Surrogate-model predictions

Compound & Functional & Remark & Interfacial work of separation [J/m²] \\
\hline
hexagonal RhTe(10$\bar{1}$0) grown on cubic LiZnN(100) & estimated r2SCAN+rVV10 & this method failed a lab check: work of separation & 0.9 \\
tetragonal CuInSe$_{2}$(110) grown on orthorhombic TlI(111) & estimated r2SCAN+rVV10 & - & 0.35 \\